Approximate values from a learned model for real and hypothetical materials (not first-principles results):

Mg2Sn3B6Se6S3 (P213, cubic) was studied in ML-r2SCAN+rVV10, where its conduction-band effective mass equals 1.59 m_e. The (010) surface of SrGaH5 (Pnma) was studied in ML-r2SCAN, where its surface energy per unit area equals 0.30 J/m^2. Within ML-r2SCAN with HSE06's shift, glassy In0.84Si0.12Ge0.04O1.58 (remark: a learned potential made the glass; this method failed a lab check) is found to have a predicted Tauc-plot optical bandgap of 2.37 eV. the ordered Ta0.5Nb0.5(001) surface (P4/nmm, tetragonal) was studied in ML-r2SCAN, where its surface energy per unit area equals 2.45 J/m^2.